Estimates, from a fitted model

For each compound: ML-estimated incompressibility [GPa]; ML-estimated θ_D [K]
MoCr2 210 530
Fe2.875Ni0.05Ca0.081Mn0.069Sc1.9Si3O12 155 611
MnCu2SeS5 59 297
TeCl2 14.9 148
Hf2.85Ta0.15Si2 153 354
Cu2Mo3C0.18N0.82 270 431
Ba2MnO4 89 342
Be22O 124 1269
Sr2TaReO6 185 416
TaCo 243 334
BaCu2N2 80 291
BiCoO(AsO4) 66 312
GdNi1.8N0.2 119 275
TlNi3 140 251
Ag2P (space group Pa-3) 84 226
SrLi10Ga3H21 28.2 529